{"formula": "P63/mmc Ru(0001) with a P213 CoSi(100) overlayer", "xc": "ML-r²SCAN+rVV10", "remark": "this method failed a lab check", "W_sep [J m-2]": 4.4}